SrCuAl (space group P63/mmc)
functional: ML-r²SCAN+rVV10
bulk modulus: 44.5 GPa

ZrAgAu (space group Imm2)
functional: ML-r2SCAN
bulk modulus: 137 GPa

Rh5TcLa8 (space group I-4)
functional: ML-r2SCAN
bulk modulus: 62 GPa

IrTi2B3 (space group R-3m)
functional: ML-r2SCAN
bulk modulus: 257 GPa